Machine-learning estimates, not calculations

monoclinic HfO2 (P21/c), substitutional Nb on the Hf sublattice beside F in place of one O atom by ML-predicted HSE06 -> binding energy (positive if they attract) (Fermi level at the host's own trapped hole's level) -0.31 eV